Machine-learning estimates, not calculations

{"compound": "LaLuO3(100) (Pnma) deposited on InP(110) (F-43m)", "method": "surrogate r2SCAN+rVV10", "work of interfacial separation [J m⁻²]": 1.38}
{"compound": "Ag2BaS2(10-11) (P-3m1) deposited on AgCuS(100) (Cmcm)", "method": "surrogate r2SCAN+rVV10", "work of interfacial separation [J m⁻²]": 0.51}
{"compound": "LuIr2(111) (Fd-3m) deposited on Pt2Te3(0001) (R-3m)", "method": "surrogate r2SCAN+rVV10", "work of interfacial separation [J m⁻²]": 1.96}
{"compound": "Ti2InN(0001) (P6_3/mmc) deposited on SrF2(111) (Fm-3m)", "method": "surrogate r2SCAN+rVV10", "remark": "this method failed a lab check: work of separation", "work of interfacial separation [J m⁻²]": 0.7}